Machine-learning estimates, not calculations

{"compound": "alpha-Al2O3", "space_group": "R-3c, rhombohedral", "system": "magnesium on the aluminum site complexed with cadmium on the aluminum site (Mg_Al–Cd_Al)", "method": "ML-predicted HSE06 hybrid DFT", "binding energy of the complex (Cd_Al¹⁻ + Mg_Al¹⁻ → (Cd_Al–Mg_Al)²⁻, isolated defects minus complex) [eV]": -0.47}
{"compound": "wurtzite GaN", "space_group": "P63mc, hexagonal", "system": "carbon interstitial defect complexed with yttrium on the gallium site (C_i–Y_Ga)", "method": "estimated HSE06 hybrid DFT", "binding energy of the complex (Y_Ga⁰ + C_i¹⁺ → (Y_Ga–C_i)¹⁺, isolated defects minus complex) [eV]": 0.31}
{"compound": "hexagonal La2O3", "space_group": "P-3m1, trigonal", "system": "nitrogen on the oxygen site complexed with chlorine on the oxygen site (N_O–Cl_O)", "method": "ML-HSE06 hybrid DFT", "binding energy of the complex (Cl_O⁰ + N_O¹⁻ → (Cl_O–N_O)¹⁻, isolated defects minus complex) [eV]": 0.12}
{"compound": "β-Ga2O3", "system": "chromium interstitial defect complexed with arsenic on the oxygen site (Cr_i–As_O)", "method": "surrogate HSE06 hybrid DFT", "binding energy of the complex (neutral defects, isolated defects minus complex) [eV]": 2}
{"compound": "3C-SiC", "system": "nitrogen interstitial defect complexed with iron on the silicon site (N_i–Fe_Si)", "method": "ML-predicted HSE06 hybrid DFT", "binding energy of the complex (Fe_Si¹⁺ + N_i¹⁺ → (Fe_Si–N_i)²⁺, isolated defects minus complex) [eV]": 0.46}
{"compound": "Si2N2O", "space_group": "Cmc21, orthorhombic", "system": "missing nitrogen atom complexed with an oxygen-on-silicon antisite (v_N–O_Si)", "method": "ML-predicted HSE06 hybrid DFT", "binding energy of the complex (O_Si²⁻ + v_N¹⁻ → (O_Si–v_N)³⁻, isolated defects minus complex) [eV]": 2.28}
{"compound": "diamond cubic Si", "space_group": "Fd-3m", "system": "Ga on Si's site next to interstitial vanadium (V, which isn't a vacancy)", "method": "estimated HSE06 hybrid DFT", "binding energy of the complex (neutral defects, isolated defects minus complex) [eV]": 1.64}
{"compound": "B4 ZnO", "system": "chromium interstitial defect complexed with fluorine on the oxygen site (Cr_i–F_O)", "method": "ML-estimated HSE06 hybrid DFT", "binding energy of the complex (neutral defects, isolated defects minus complex) [eV]": 0.1}
{"compound": "ordered Hf0.5Zr0.5O2", "space_group": "Pc, monoclinic", "system": "magnesium on the zirconium site complexed with iodine on the oxygen site (Mg_Zr–I_O), ordered arrangement of the alloy atoms", "method": "ML-HSE06 hybrid DFT", "binding energy of the complex (I_O¹⁻ + Mg_Zr²⁻ → (I_O–Mg_Zr)³⁻, isolated defects minus complex) [eV]": 0.53}
{"compound": "zinc-blende SiGe", "space_group": "F-43m", "system": "Pt on Si's site next to a vacancy of Ge, an ordered alloy", "method": "surrogate HSE06 hybrid DFT", "binding energy of the complex (Fermi energy at the conduction band edge, isolated defects minus complex) [eV]": 1.91}
{"compound": "HfO2", "space_group": "Pca21, orthorhombic", "system": "nickel interstitial defect complexed with silicon on the hafnium site (Ni_i–Si_Hf)", "method": "surrogate HSE06 hybrid DFT", "binding energy of the complex (Si_Hf⁰ + Ni_i²⁺ → (Si_Hf–Ni_i)²⁺, isolated defects minus complex) [eV]": 1.31}
{"compound": "cubic GaP", "system": "titanium on the gallium site complexed with cadmium on the gallium site (Ti_Ga–Cd_Ga)", "method": "ML-predicted HSE06 hybrid DFT", "binding energy of the complex (neutral defects, isolated defects minus complex) [eV]": 1.46}